Properties predicted by machine learning for materials that may not exist (not first-principles results)

Task: estimate the ML-r2SCAN+rVV10 result for Sr3MgBi2N [P1].
Answer: daylight through a 10 nm film 66.7 %

Q: What does ML-r2SCAN+rVV10 with HSE06 band edges give for the rhombohedral Ni₃C(01-12)/rock-salt MgO(100) contact (remark: this method failed a lab check)?
A: The hole barrier is 3.66 eV.

Q: What does ML-DFT-r2SCAN give for a neutral missing N atom (VN) in GeCN [C2/m]?
A: The change of the net moment by a vacancy is 0.907 μB.

Q: What does ML-r2SCAN+rVV10 give for Ba₈Te₃N₆O₂F₄ [C2/c]?
A: The widest phonon gap is 456 cm-1.

Q: What does ML-DFT-r2SCAN give for Mg2GaVO6 [R3]?
A: The electron polaron mass is 5.8 m_e.

Task: estimate the ML-DFT-r2SCAN result for CaTb2CuO5 [Pc].
Answer: density 7.17 g/cm³

Task: estimate the ML-DFT-r2SCAN result for Sr₂CaMg₉ [R-3m].
Answer: sunlight absorbed by an opaque piece 23.1 %

Q: What does ML-r2SCAN+rVV10 and r2SCAN give for Ba₂Mg₃Be₄Hg₃S₁₂ [I-4]?
A: The hole Frohlich coupling is 2.73.

Q: What does ML-DFT-r2SCAN give for SrAgYSe3 [P21/m] (at 300 K)?
A: The median speed (heat carriers) is 1.88 km/s.

Task: estimate the ML-r2SCAN shifted to the HSE06 gap result for GeInTeO₆ [P-31c].
Answer: birefringence at long wavelengths 0.32

Task: estimate the ML-DFT-r2SCAN result for NbV₂Ge₄ [I4/mmm].
Answer: size of the spin polarisation at Fermi level 0.5 %

Task: estimate the ML-DFT-r2SCAN result for the (100) facet of UO₃ [P-42₁m].
Answer: predicted gap at face 1.79 eV